Estimated by a model fitted to DFT

When I4/mmm Bi$_2$O$_2$Se (103) on top of R$\bar{3}$m Bi$_2$Te$_2$S (0001) is calculated with estimated r²SCAN+rVV10, the work of interfacial separation is 0.37 J m-2.
We ran estimated r²SCAN+rVV10 on R$\bar{3}$m Bi (0001) on top of R$\bar{3}$m KNdS$_2$ (10$\bar{1}$1) (remark: this method failed a lab check: work of separation) and found that its work of interfacial separation is 0.25 J m-2.
When Pa$\bar{3}$ PdSb$_2$ (100) on top of I4/mmm In (001) is calculated with estimated r²SCAN+rVV10, the work of interfacial separation is 1.14 J m-2.
We ran estimated r²SCAN+rVV10 on P6$_2$22 NbGe$_2$ (0001) on top of P6$_3$mc CdS (0001)A (remark: this method failed a lab check: work of separation) and found that its work of interfacial separation is 1.22 J m-2.
When P6$_3$/mmc BN (0001) on top of P6$_3$mc CdSe (0001)B is calculated with estimated r²SCAN+rVV10, the work of interfacial separation is 0.27 J m-2.
We ran estimated r²SCAN+rVV10 on Cmcm HfTe$_5$ (010) on top of F$\bar{4}$3m ZnSe (111)A (remark: this method failed a lab check: work of separation) and found that its work of interfacial separation is 0.28 J m-2.
We ran estimated r²SCAN+rVV10 on P4/mmm CoPt (100) on top of Pbcn BiVO$_4$ (010) (remark: this method failed a lab check: work of separation) and found that its work of interfacial separation is 1.3 J m-2.
We ran estimated r²SCAN+rVV10 on Pm$\bar{3}$m LiTl (110) on top of Pnnm CaCl$_2$ (100) (remark: this method failed a lab check: work of separation) and found that its work of interfacial separation is 0.34 J m-2.
When P6$_3$mc ZnO (10$\bar{1}$0) on top of P4$_2$/nmc ZrO$_2$ (001) is calculated with estimated r²SCAN+rVV10, the work of interfacial separation is 1.4 J m-2.
When Fm$\bar{3}$m TaN (100) on top of Pm$\bar{3}$m ScRh$_3$ (100) is calculated with estimated r²SCAN+rVV10, the work of interfacial separation is 4.19 J m-2.
We ran estimated r²SCAN+rVV10 on P6$_3$/mmc Tb (10$\bar{1}$1) on top of P6/mmm TaB$_2$ (10$\bar{1}$2) and found that its work of interfacial separation is 3.86 J m-2.
We ran estimated r²SCAN+rVV10 on Pnma CaSnO$_3$ (001) on top of P$\bar{4}$m2 Ga$_2$AsP (112) [zincblende (110)] and found that its work of interfacial separation is 1.39 J m-2.